Surrogate-model predictions

P4/nmm ZrS(001) on Pnma TiSi(210) was studied in estimated r2SCAN+rVV10, where its work of separation equals 1.18 J/m².
rhombohedral B<sub>13</sub>C<sub>2</sub>(0001)/rhombohedral MgPSe<sub>3</sub>(0001) was studied in estimated r2SCAN+rVV10 (remark: this method failed a lab check: work of separation), where its work of separation equals 1.69 J/m².
CuAu-type NbIr(100)/tetragonal SnF<sub>4</sub>(001) was studied in estimated r2SCAN+rVV10 (remark: this method failed a lab check: work of separation), where its work of separation equals 2.96 J/m².
Within estimated r2SCAN+rVV10, kesterite-type Cu<sub>2</sub>ZnSnS<sub>4</sub>(100)/M'-type GdTaO<sub>4</sub>(001) is found to have a work of separation of 0.89 J/m².
CsCl-type ErMg(111)/hexagonal LaZn<sub>5</sub>(0001) was studied in estimated r2SCAN+rVV10, where its work of separation equals 3.01 J/m².
CuAu-I-type MnPt(110)/tetragonal GeO<sub>2</sub>(110) was studied in estimated r2SCAN+rVV10 (remark: this method failed a lab check: work of separation), where its work of separation equals 1.31 J/m².
Within estimated r2SCAN+rVV10, orthorhombic RuP<sub>2</sub>(010)/cubic BaSnO<sub>3</sub>(100) is found to have a work of separation of 1.44 J/m².
orthorhombic GdAlO<sub>3</sub>(100)/cubic MgS(100) was studied in estimated r2SCAN+rVV10, where its work of separation equals 0.85 J/m².
orthorhombic BaAg<sub>2</sub>(121)/columbite-type MgNb<sub>2</sub>O<sub>6</sub>(100) was studied in estimated r2SCAN+rVV10 (remark: this method failed a lab check: work of separation), where its work of separation equals 1.78 J/m².
Within estimated r2SCAN+rVV10, hexagonal Zr(10-10)/trigonal Pr<sub>2</sub>O<sub>2</sub>Se(01-11) (remark: this method failed a lab check: work of separation) is found to have a work of separation of 1.95 J/m².
cubic LaPt<sub>2</sub>(111)/trigonal BaMg<sub>2</sub>Sb<sub>2</sub>(0001) was studied in estimated r2SCAN+rVV10 (remark: this method failed a lab check: work of separation), where its work of separation equals 1.61 J/m².
Within estimated r2SCAN+rVV10, I4/mmm K2MgH4(001) on P4/nmm PbClF(001) is found to have a work of separation of 0.33 J/m².
Within estimated r2SCAN+rVV10, α-BaCu<sub>2</sub>Se<sub>2</sub>(101)/α-GaGeTe(0001) is found to have a work of separation of 0.3 J/m².
rhombohedral Bi<sub>3</sub>Se<sub>4</sub>(0001)/orthorhombic Ca<sub>2</sub>SnO<sub>4</sub>(010) was studied in estimated r2SCAN+rVV10 (remark: this method failed a lab check: work of separation), where its work of separation equals 0.61 J/m².
Within estimated r2SCAN+rVV10, orthorhombic CuTe(001)/rhombohedral MgCN<sub>2</sub>(11-20) (remark: this method failed a lab check: work of separation) is found to have a work of separation of 0.27 J/m².
cubic RhSi(110)/bct In(110) was studied in estimated r2SCAN+rVV10, where its work of separation equals 1.56 J/m².
I4/mmm SrGa4(112) on Fm-3m KCl(110) was studied in estimated r2SCAN+rVV10 (remark: this method failed a lab check: work of separation), where its work of separation equals 0.5 J/m².
Within estimated r2SCAN+rVV10, Ca(001) on NaTaO3(010) (orthorhombic perovskite structure) (remark: this method failed a lab check: a work of adhesion's change between two substrates) is found to have a work of separation of 1.05 J/m².
Within estimated r2SCAN+rVV10, hcp Er(10-10)/hexagonal Ru<sub>2</sub>B<sub>3</sub>(10-11) is found to have a work of separation of 4.25 J/m².
Within estimated r2SCAN+rVV10, Pt3Sn(111) on WSi2(110) (molybdenum disilicide structure) (remark: this method has passed no lab check, and failed one on pairs that react) is found to have a work of separation of 3.62 J/m².
Within estimated r2SCAN+rVV10, P212121 Ag2SiO3(001) on P4/mmm K2PdCl4(001) is found to have a work of separation of 0.83 J/m².
monoclinic ZrSe<sub>3</sub>(001)/tetragonal CuAlS<sub>2</sub>(101) was studied in estimated r2SCAN+rVV10, where its work of separation equals 0.29 J/m².
Within estimated r2SCAN+rVV10, tetragonal Nb<sub>3</sub>Si(100)/cubic Laves phase YRh<sub>2</sub>(100) is found to have a work of separation of 4.39 J/m².
Within estimated r2SCAN+rVV10, tetragonal TiH<sub>2</sub>(101)/orthorhombic Pd<sub>3</sub>B(001) is found to have a work of separation of 2.5 J/m².
Ima2 Sr2In2O5(100) on P63mc KSnAs(10-10) was studied in estimated r2SCAN+rVV10, where its work of separation equals 1.16 J/m².
trigonal Nd<sub>2</sub>O<sub>2</sub>Se(0001)/t-ZrO<sub>2</sub>(100) was studied in estimated r2SCAN+rVV10, where its work of separation equals 1.79 J/m².
Pm-3m NbO(100) on Fm-3m Li3Sb(100) was studied in estimated r2SCAN+rVV10 (remark: this method failed a lab check: work of separation), where its work of separation equals 1.37 J/m².
Within estimated r2SCAN+rVV10, hexagonal NbSi<sub>2</sub>(10-11)/hexagonal Tm(0001) is found to have a work of separation of 3.44 J/m².
Within estimated r2SCAN+rVV10, tetragonal NbP(001)/trigonal Mg<sub>3</sub>Sb<sub>2</sub>(0001) (remark: this method failed a lab check: work of separation) is found to have a work of separation of 2.51 J/m².
cubic LaSn<sub>3</sub>(110)/α-Ti<sub>2</sub>Se(100) was studied in estimated r2SCAN+rVV10, where its work of separation equals 2.45 J/m².
Within estimated r2SCAN+rVV10, D0a Cu<sub>3</sub>Al(021)/cubic Pd<sub>3</sub>Sn(100) is found to have a work of separation of 3.52 J/m².
R-3m Sb(0001) on I4/mmm In(101) was studied in estimated r2SCAN+rVV10, where its work of separation equals 0.52 J/m².